Learned estimates of DFT results for materials that may not exist (not simulated directly).

| crystal | space group | system | theory | remark | result |
|---|---|---|---|---|---|
| Al1 B8 Nb3 Tb1 V1 | P3m1 | - | ML-GGA-PBEsol | - | room-temperature resistivity 16 μΩ·cm |
| Tl2Al4O9 (thallium aluminum oxide) | P-1 | - | ML-G0W0 with spin-orbit coupling | - | predicted band gap 3.5 eV |
| Al0.6875Ga0.3125N/In0.0625Al0.375Ga0.5625N on GaN(0001) | - | - | ML-HSE06 + SOC | this method failed a lab check | hole barrier from Al0.6875Ga0.3125N into In0.0625Al0.375Ga0.5625N -0.2 eV |
| Nb2Ag9Ga | P4/mmm | - | ML-r²SCAN | - | shear modulus μ 33 GPa |
| Hf2Ni on AlP(110) | - | - | ML-r2SCAN with HSE06 band edges | this method failed a lab check | Ec − EF at the interface 0.5 eV |
| Eu2YLuO6 (europium yttrium lutetium oxide) | P21/m | point defect Ni_i | an ML model of the study of a defect (r2SCAN, against HSE06's band edges) | further charges may be stable | formation energy of the defect with the Fermi level at mid-gap, under growth conditions that favour it 2.1 eV |
| CsRbLuBr5 | Pnma | - | ML-r2SCAN0 | without LO-TO splitting | ω_max(Γ) 202 cm-1 |
| Sr8VSn7O24 (strontium vanadium tin oxide) | P-1 | (001) slab | ML-r²SCAN | - | E_surf 1.3 J m-2 |
| Ca2Pb3SnTe6 (calcium lead tin telluride) | C2/m | (111) slab | ML-r2SCAN+rVV10 | - | E_surf 0.4 J m-2 |
| melt-quenched amorphous Ge0.18Te0.2Se0.62 | - | - | an ML model of a learned potential | - | density ρ 4.4 g/cm3 |
| monolayer Sb2Te3 on Ru(10-10) | - | - | ML-r2SCAN+rVV10 with HSE06 band edges | this method failed a lab check | Ec − EF at the interface -0.1 eV |
| Cr1 La1 O6 Te1 | P-31c | - | ML-HSE06 | - | high-frequency relative permittivity 3.8 |
| P63/mmc YCuO2 (10-10) with a Pm-3m PbTiO3 (100) overlayer, fit 2 | - | - | ML-r2SCAN+rVV10 | this method failed a lab check | interfacial work of separation 1.2 J m-2 |
| melt-quenched amorphous Sr0.41As0.14Te0.27Se0.18 | - | - | ML-r2SCAN with HSE06's shift | a learned potential made the glass; this method failed a lab check | predicted Tauc-plot optical bandgap 1.9 eV |
| In1 Sb1 Te1 Zn1 | R3m | - | ML-HSE06+D3 | - | predicted band gap 1.0 eV |
| CoAl on 4H-SiC(000-1) | - | - | ML-r²SCAN | - | interface energy E_int 1.7 J m-2 |